Estimates, from a fitted model

ML-estimated static relative permittivity:
PbTi$_{0.35}$Sn$_{0.65}$O$_{3}$: 524
strontium hydroxide iodide: 7.6
CoF$_{11}$K$_{2}$Sb$_{2}$: 7.4
Ba3CeRu2O8.75S0.25: 25.1
Ca$_{0.9}$Y$_{0.1}$F$_{2.12}$: 7.8
La$_{1.28}$Bi$_{0.72}$Zr$_{2}$O$_{5}$S$_{2}$ (space group I4/mmm): 42.0
Ni3SO6: 7.1
InZrNbO$_{6}$: 27.1